La5Al [Cmmm] by ML-r²SCAN => T_D 174 K
K3GaO3 [Pa-3] by ML-r²SCAN+U => T_D 329 K
Y5P4S [I4/m] by ML-r²SCAN => T_D 451 K
SrAlCr2 [Cmcm] by ML-r²SCAN => T_D 320 K
Ca2Co7P4 [Pmn21] by ML-r²SCAN => T_D 532 K
NbCo4In [F-43m] by ML-r²SCAN => T_D 336 K
NaCrU2O8 [P2/c] by ML-r²SCAN+U => T_D 381 K
ScIn3Se5 [P1] by ML-r²SCAN => T_D 192 K
La2BeO4 [I-42d] by ML-r²SCAN => T_D 423 K
Sc4NSe3 [Cmmm] by ML-r²SCAN => T_D 454 K
SrMn2AsN [Pm] by ML-r²SCAN => T_D 351 K
MgV12Cr10Pt [Immm] by ML-r²SCAN => T_D 411 K
SrLaPdSe [Amm2] by ML-r²SCAN => T_D 226 K
ZnBaF4 [P21/c] by ML-r²SCAN+U => T_D 294 K
Bi2NbO5Cl [P-1] by ML-r²SCAN => T_D 296 K
Cu2MnSiTe2Se2 [C2] by ML-r²SCAN => T_D 245 K
La2Cu2S5 [Pbam] by ML-r²SCAN => T_D 315 K
TaNbSe4 [P-6m2] by ML-r²SCAN+rVV10 => T_D 230 K
Ti10Bi3Te3 [P-62m] by ML-r²SCAN => T_D 245 K
Co3PtB4 [Pm] by ML-r²SCAN => T_D 560 K
KSbTeSe [Pbcm] by ML-r²SCAN+rVV10 => T_D 158 K
IrSnGe3 [P3121] by ML-r²SCAN+rVV10 => T_D 309 K
MnNb3(AsO4)6 [P1] by ML-r²SCAN+U => T_D 366 K
Pd4P [P-421c] by ML-r²SCAN => T_D 272 K